| Crystal | Symmetry | Functional | Remark | Estimated onset above band gap [eV] |
|---|---|---|---|---|
| Ba2SmMgN3 | P-6m2 | ML-r2SCAN shifted to the HSE06 gap | 4f levels left out | 0.324 |